Surrogate-model predictions

ML-HSE06 run on alpha-Al2O3, 1NN complex of a single Nb atom replacing Al with the C-on-O substitution (remark: shallow levels aren't counted) finished: distance of the 0/-1 level below the conduction band = 2.27 eV
ML-predicted HSE06 run on monoclinic HfO2, Ti substituting for Hf adjacent to Se on the O sublattice (remark: shallow levels aren't counted) finished: -1/-2 ionization level above the VBM = 5.22 eV
ML-estimated HSE06 run on wurtzite AlN (P63mc), Sn occupying one Al site immediately neighbouring the Al vacancy (remark: shallow levels aren't counted) finished: E(-1/-2) − E_VBM = 2.4 eV
surrogate HSE06 run on alpha-quartz SiO2, barium at a silicon site paired with interstitial hydrogen (remark: shallow levels aren't counted) finished: location of ε(-1/-3) above the valence band edge = 7.54 eV
ML-estimated r2SCAN run on SnO (P4/nmm), mobile interstitial Fe with charge +1, tetragonal finished: diffusion barrier = 0.52 eV
ML-estimated HSE06 run on hexagonal La2O3, complex of Ba on the La site and interstitial F finished: binding energy at E_F = the conduction band's bottom = 0.25 eV
ML-HSE06 run on wurtzite ZnO, Ta on Zn's site next to interstitial Zn (remark: shallow levels aren't counted) finished: CBM-referenced depth of ε(+4/+3) = 1.23 eV
ML-predicted HSE06 run on Hf0.5Zr0.5O2 in hafnia's polar orthorhombic form, with Hf and Zr in alternate (001) planes, P_Hf substitution next to phosphorus replacing an oxygen atom finished: complex binding energy with E_F at the host's own trapped hole's level = 0.89 eV